Formula	Space group	Case	Functional	Remark	Result
AlP	F-43m	Ni on Al's site	an ML model of the study of a defect (r2SCAN, against HSE06's band edges)	further charges may be stable	formation energy of the defect with the Fermi level at mid-gap, under growth conditions that favour it 1.9 eV
Ba3 In1 N1	P4/mbm, no. 127	(211) surface plane	ML-r2SCAN	-	electron work function 2.2 eV
P63/mcm Ti5Si3(10-11) on R3m GeTe(11-20), fit 2	-	-	ML-r2SCAN+rVV10	this method failed a lab check	W_sep 2.5 J m-2
Br3 Cl7 In7 Na1 S7	P1, no. 1	(001) surface plane	ML-r2SCAN	-	IP 7.0 eV
C20H15OPS2	P-1	-	ML-r2SCAN and r2SCAN+rVV10	-	static dielectric constant ε0 4.0
Bi1 Br3	C2/m, no. 12	-	ML-r2SCAN+rVV10	-	effective mass (holes) 2.2 mₑ
Hf0.7Y0.3O1.66N0.13 glass	-	-	ML-r2SCAN	a learned potential made the glass	static relative permittivity 20
Pt9 Sn2 Y1	P4/mmm, no. 123	-	ML-r2SCAN	-	G-modulus 70 GPa
FeAl15O24	Pc	-	ML-r2SCAN+U	-	estimated energy gap 2.8 eV
HfAg5	C2/m	-	ML-r2SCAN	-	estimated energy gap 0.0 eV
InAs0.9375Sb0.0625/InAs0.4375P0.5625 on InP(001)	-	-	ML-HSE06+SOC	this method failed a lab check	valence-band offset (first layer minus the second layer) 0.4 eV
Hf1 Sb2 Se6 Sr1	P-1, no. 2	-	ML-r2SCANh	-	static dielectric constant ε0 27
CoInSe	Pbca	-	ML-r2SCAN	-	estimated energy gap 0.0 eV
Cd2 O6 Pb1 Zr1	P-1, no. 2	neutral v_{O} center, O-rich regime	ML-r2SCAN	-	defect formation enthalpy ΔHf 2.0 eV
Bi6 Hf1 O16 P2	C2, no. 5	Nb_{Hf} center	ML-HSE06	further charges may be stable	transition level ε(+/0) measured from the VBM 3.3 eV
CuZn(110) on LiF(001)	-	-	ML-r2SCAN+rVV10	this method failed a lab check	W_sep 0.3 J m-2
Pd1 S3	Cmce, no. 64	neutral v_{S} center, S-rich regime	ML-r2SCAN	-	defect formation enthalpy ΔHf 0.8 eV
As3 Ba2 U1	C2/m, no. 12	pair of U_Ba and Ba_U antisite defects, charge: 0	ML-r2SCAN	-	energy cost of swapping two nearby atoms 1.5 eV
B2As9N17	R3c	(10-11) surface	ML-r2SCAN	-	IP 5.7 eV
Br2 Fr10 H3 I1 N2 S2	P1, no. 1	-	ML-r2SCAN+rVV10	-	average electron effective mass 0.4 mₑ
Mg6 O22 Pb3 Si2 Zr3	R-3, no. 148	-	ML-r2SCAN+U	without LO-TO splitting	top zone-centre optical mode 848 cm⁻¹
Na(110) [Im-3m] on BeO(10-10) [P6_3mc]	-	-	ML-r2SCAN+rVV10	this method failed a lab check	W_sep 0.4 J m-2
O1 Sc1 Se2 Y1	Pnma, no. 62	-	ML-r2SCAN	without LO-TO splitting	top zone-centre optical mode 565 cm⁻¹
amorphous S61Ti17Ge13Al9 oxide	-	-	ML-r2SCAN+rVV10	a learned potential made the glass	E-modulus 53 GPa